According to ML-r2SCAN meta-GGA, Re on c-BN(110) has a γ_int of 4.22 J/m².
At the ML-r2SCAN+rVV10 level, the ThNI homobilayer (remark: this method failed a lab check) shows a work of separation of 0.277 J/m².
At the ML-r2SCAN+rVV10 level, Ca4BiAsI2 (P2/m, No. 10) shows an electron effective mass of 0.42 m₀.
At the ML-r2SCAN meta-GGA level, a-Fe0.71Si0.12P0.09Ta0.08 (remark: a learned potential made the glass) shows a mass density ρ_m of 8.14 g cm⁻³.
According to ML-r2SCAN+rVV10, ordered Rb0.125Na0.875AuI2Cl (Cc, No. 9) has an electron effective mass of 1.36 m₀.
According to ML-r2SCAN+rVV10, Ra4LaZr2Cu3Se10 (C2/c, No. 15) has an enthalpy of formation of -1.68 eV per atom.
At the ML-r2SCAN+U level, Bi2ZnCoO6 (R3) shows an electron effective mass of 1.65 m₀.
According to ML-r2SCAN meta-GGA, CdGaSbTe (R3m, No. 160) (at 300 K) has a κ_lat without phonon-isotope scattering of 7.2 W/(m·K).
At the ML-r2SCAN meta-GGA level, Al15CuAg2S24 (R3, No. 146) shows a predicted VBM–CBM gap of 1.99 eV.
At the ML-r2SCAN meta-GGA level, the (1 1 5) surface plane of Sr4PdCd3 (P4/mmm, No. 123) shows a vacuum work function of 2.73 eV.
According to ML-HSE06 hybrid DFT, V2Si2O7 (P-1) has a predicted VBM–CBM gap of 3.22 eV.
According to ML-r2SCAN+rVV10 with HSE06 band edges, Ge(100) [Fd-3m] with a KZnF3(110) [Pm-3m] overlayer has a valence band lineup (KZnF3 measured from Ge) of -4.82 eV.
According to ML-PBE0, Cs2ErAlO4 (I-4, No. 82) (remark: without LO-TO splitting) has a top zone-centre optical mode of 803 cm-1.
At the ML-r2SCAN meta-GGA level, CuP2TeO8 (P-1, No. 2) shows an enthalpy of formation of -1.74 eV per atom.
At the ML-r2SCAN meta-GGA level, the (111) surface of MnCuN (P4/nmm) shows a surface energy γ of 1.08 J/m².
According to ML-r2SCAN meta-GGA, Hf3Ge5 (P4/nmm, No. 129) has a plasma energy ħω_p of 4.19 eV.